Machine-learning estimates, not calculations

Fm-3m KCl(110) on R-3m B(10-11) by surrogate r2SCAN+rVV10 → work of separation 1.03 J m-2
LaPd3(100)/Hf5Te4(110) by surrogate r2SCAN+rVV10 → work of separation 2.17 J m-2
PtTe2(0001)/BaCu2S2(101) by surrogate r2SCAN+rVV10 (remark: this method failed a lab check: work of separation) → work of separation 0.43 J m-2
LiTl(110)/Ba3MgNb2O9(11-20) by surrogate r2SCAN+rVV10 (remark: this method failed a lab check: work of separation) → work of separation 1.04 J m-2
Sr-terminated SrSnO3(010)/K(110) interface by surrogate r2SCAN+rVV10 (remark: this method failed a lab check: a work of adhesion's change between two substrates) → work of separation 0.54 J m-2
Ccce AuSn4(010) on P4/mmm TiAl(110) by surrogate r2SCAN+rVV10 → work of separation 2.35 J m-2
Mo2GaC(0001)/GeF2(101) by surrogate r2SCAN+rVV10 (remark: this method failed a lab check: work of separation) → work of separation 1.74 J m-2
Zn(0001)/TaAs2(20-1) by surrogate r2SCAN+rVV10 → work of separation 1.38 J m-2
Cmc21 MoP2(010) on Cmc21 Al4CO4(110) by surrogate r2SCAN+rVV10 (remark: this method failed a lab check: work of separation) → work of separation 0.92 J m-2
ZrTe5(010)/Re(0001) by surrogate r2SCAN+rVV10 → work of separation 1.39 J m-2
FePt(100)/Ag2SO4(111) by surrogate r2SCAN+rVV10 (remark: this method failed a lab check: work of separation) → work of separation 1.43 J m-2
SrPd2(111)/Mg2PN3(100) by surrogate r2SCAN+rVV10 (remark: this method failed a lab check: work of separation) → work of separation 1.18 J m-2